Calculated results with some random noise added

Ca migration by the vacancy mechanism in AlAs [F-43m] (zinc-blende, on Al's site, paired with a vacancy of Al, charge -4) was studied in approximate r2SCAN (remark: The guest and the vacancy have formal charges of one sign, so they may repel, and be kept together only by the definition; In r2SCAN a form with the empty site further from the guest, or the host further rearranged, lies up to 0.1 eV below the lowest compact form; The r2SCAN search in 216 sites also met a path whose top is at only about 1.5 eV), where its diffusion barrier (in all three dimensions) equals 1.91 eV.
The 0 state of He atom at an interstitial site in InGaAs2 [P-4m2] (ordered zinc-blende) was studied in approximate r2SCAN, where its energy barrier for diffusion (excluding formation) (within the (0 0 1) plane) equals 0.76 eV.
The +2 state of Mg on interstitial sites in Al2O3 [C2/m] (θ-phase) was studied in approximate r2SCAN, where its long-range migration barrier (along [0 1 0]) equals 0.63 eV.
Al_Ag–V_Ag pair in Ag [Fm-3m] (fcc) was studied in approximate r2SCAN, where its kinetic barrier to long-range diffusion (in all three dimensions) equals 0.46 eV.
Fluorine migration by the interstitial mechanism in BeO [P63mc] (wurtzite, charge +1) was studied in approximate r2SCAN (remark: At the highest saddle the closed shell isn't the lowest electronic state), where its migration barrier (in all three dimensions) equals 2.47 eV.
Within approximate r2SCAN, the In_Si-V_Si pair with charge -1 in silicon (remark: In r2SCAN, at the lowest form, the triplet lies only +0.02 eV from the closed shell before it relaxes, and it has a path only in the smaller cell) is found to have a rate-limiting migration barrier (in all three dimensions) of 2.4 eV.
Cl substituting O and migrating via a O vacancy with charge +1 in hexagonal La2O3 was studied in approximate HSE06 (remark: If the spin changes on the way, to 2 unpaired electrons, the barrier in r2SCAN could be as low as 2.40 eV; If the spin changes on the way, to 2 unpaired electrons, the barrier in HSE06 could be as low as 2.57 eV), where its hopping barrier for long-range diffusion (within the (0 0 1) plane) equals 2.64 eV.
Within approximate r2SCAN, Sn_Ca bound to a nearest-neighbour Ca vacancy with charge 0 in CaF2 (fluorite-type) is found to have a migration enthalpy (in all three dimensions) of 1.66 eV.
The Cl interstitial, q = -1 in SrTiO3 [I4/mcm] (tetragonal) was studied in approximate r2SCAN, where its rate-limiting migration barrier (in all three dimensions) equals 1.55 eV.
Within approximate HSE06, Mo atom at an interstitial site, q = +3 in ZnS (zinc-blende, unpaired electrons: 3) is found to have an energy barrier for diffusion (excluding formation) (in all three dimensions) of 1.41 eV.
Within approximate r2SCAN, Ni-site Al with an adjacent Ni vacancy in NiSi (orthorhombic) is found to have a hopping barrier for long-range diffusion (along [0 1 0]) of 2.12 eV.
Zn migration by the vacancy mechanism in Cu [Fm-3m] (fcc, on Cu's site, paired with a vacancy of Cu) was studied in approximate r2SCAN, where its migration energy (in all three dimensions) equals 0.75 eV.
Sn(Ir) diffusing via V(Ir) in Ir (fcc) was studied in approximate r2SCAN, where its kinetic barrier to long-range diffusion (in all three dimensions) equals 2.82 eV.
B_C with a neighbouring V_C in charge state -2 in diamond (unpaired electrons: 1) was studied in approximate HSE06, where its kinetic barrier to long-range diffusion (in all three dimensions) equals 3.27 eV.
Within approximate r2SCAN, mobile interstitial Br carrying total charge +1 in MoS2 (bulk 2H) (remark: The test that the top is a first-order saddle didn't settle) is found to have a kinetic barrier to long-range diffusion (within the (0 0 1) plane) of 0.43 eV.
Na_Zn + V_Zn complex, q = -3 in ZnSe (zinc-blende) was studied in approximate r2SCAN (remark: The guest and the vacancy have formal charges of one sign, so they may repel, and be kept together only by the definition; In r2SCAN a form with the empty site further from the guest, or the host further rearranged, lies up to 0.2 eV below the lowest compact form; The r2SCAN search in 128 sites also met a path whose top is at only about 1.0 eV), where its long-range migration barrier (in all three dimensions) equals 0.78 eV.
Interstitially diffusing Cl in the +1 charge state in zinc-blende CdTe was studied in approximate r2SCAN, where its migration barrier (in all three dimensions) equals 0.33 eV.
P_N–V_N pair in rock-salt TiN was studied in approximate r2SCAN, where its activation energy for migration (in all three dimensions) equals 4.01 eV.
N migration by the vacancy mechanism in ZrSiO4 [I41/amd] (zircon-type, on O's site, paired with a vacancy of O, charge +1) was studied in approximate r2SCAN (remark: In r2SCAN a form with the empty site further from the guest, or the host further rearranged, lies up to 0.5 eV below the lowest compact form; The r2SCAN search in 96 sites also met a path whose top is at only about 1.8 eV), where its hopping barrier for long-range diffusion (along [1 0 0]) equals 1.6 eV.
Ga migration by the interstitial mechanism in Si3N4 [P63/m] (β-phase, charge +1) was studied in approximate r2SCAN, where its migration barrier (along [0 0 1]) equals 0.16 eV.
Within approximate HSE06, the Ni interstitial [+2] in GeO2 (rutile, unpaired electrons: 2) (remark: By the program's test, r2SCAN's top is a crossing of two electronic states, and not a smooth saddle) is found to have a diffusion barrier (along [0 0 1]) of 1.45 eV.
Cd(Zn) diffusing via V(Zn) in the -2 charge state in ZnO (wurtzite) was studied in approximate r2SCAN, where its hopping barrier for long-range diffusion (in all three dimensions) equals 0.81 eV.
Within approximate HSE06, interstitial Ca in charge state +2 in polar orthorhombic HfO2 (remark: r2SCAN's barrier changed by +0.47 eV from the smaller supercell to the larger, so it may not be converged in the cell's size) is found to have a hopping barrier for long-range diffusion (along [0 0 1]) of 2.09 eV.
Within approximate HSE06, Cl on interstitial sites in charge state -1 in BN (hexagonal) is found to have a kinetic barrier to long-range diffusion (within the (0 0 1) plane) of 0.19 eV.
The Zn interstitial carrying total charge +2 in orthorhombic YF3 was studied in approximate r2SCAN, where its migration energy (along [0 1 0]) equals 1.69 eV.
Within approximate r2SCAN, the +1 state of the B interstitial in WSe2 (bulk 2H) is found to have a migration barrier (within the (0 0 1) plane) of 1.06 eV.
The interstitial As atom in the -1 charge state in SnO (tetragonal) was studied in approximate r2SCAN, where its migration energy (within the (0 0 1) plane) equals 0.77 eV.
Within approximate HSE06, mobile interstitial Ge carrying total charge +2 in Si2N2O [Cmc21] (orthorhombic) is found to have a migration barrier (along [0 0 1]) of 0.51 eV.
The Si_Ti-V_Ti pair carrying total charge -4 in TiO2 (rutile) was studied in approximate HSE06, where its migration barrier (in all three dimensions) equals 1.22 eV.
Within approximate r²SCAN, vanadium interstitial migration in aluminum nitride (q = +2, unpaired electrons: 3) (remark: r2SCAN's barrier changed by +0.47 eV from the smaller supercell to the larger, so it may not be converged in the cell's size) is found to have a migration barrier (within the (0 0 1) plane) of 2.5 eV.
C interstitial, q = +4 in LiTaO3 (rhombohedral) was studied in approximate r2SCAN (remark: In r2SCAN a form with the displaced host atom further from the guest, or the host further rearranged, lies up to 0.2 eV below the lowest compact form), where its long-range migration barrier (in all three dimensions) equals 1.25 eV.
Chlorine hopping via vacancies in HfSiO4 [I41/amd] (zircon-type, on O's site, paired with a vacancy of O, charge +1) was studied in approximate r2SCAN (remark: At the highest saddle the closed shell isn't the lowest electronic state), where its long-range migration barrier (in all three dimensions) equals 4.58 eV.